formula & space group & functional & R(633 nm) [%] \\
\hline
SrY2Fe9 & R-3m & ML-r²SCAN & 56 \\
Mg3In2Ge6Ru3 & P2/m & ML-r²SCAN & 50 \\
OPdAuIn & F-43m & ML-r²SCAN & 39 \\
PdSbSe & P213 & ML-r²SCAN & 48 \\
ZrScY2 & Amm2 & ML-r²SCAN & 55 \\
TiCoZn5 & P4/mmm & ML-r²SCAN & 50 \\
Co4MgCu3O12 & Im-3 & ML-r2SCAN+U & 32 \\
In3Mg3Ba & Pmmn & ML-r²SCAN & 64 \\